Estimated by a model fitted to DFT

formula, method, remark, interfacial work of separation [J/m^2]
Fm-3m PbSe(110) on Pnma CaTiO3(001), ML-estimated r²SCAN+rVV10, -, 0.51
Pm-3m AuZn(110) on R-3m Bi(01-12), ML-estimated r²SCAN+rVV10, -, 1.21
ZrTe2 (0001) [P-3m1]/ThRh3 (100) [Pm-3m], ML-estimated r²SCAN+rVV10, -, 2.05
P3121 IrGe4(0001) on P21212 Pd7Se4(110), ML-estimated r²SCAN+rVV10, -, 2.44
YSb (100) [Fm-3m]/Fe2O3 (0001) [R-3c], ML-estimated r²SCAN+rVV10, this method failed a lab check: work of separation, 2.07
BaSiF6 (11-20) [R-3m]/RbLuSe2 (10-14) [R-3m], ML-estimated r²SCAN+rVV10, -, 0.32
Nb3Al2C (100) [P4_132]/AgInSe2 (110) [I-42d], ML-estimated r²SCAN+rVV10, this method failed a lab check: work of separation, 2.02
ThTe (110) [Pm-3m]/KNdS2 (10-11) [R-3m], ML-estimated r²SCAN+rVV10, this method failed a lab check: work of separation, 0.74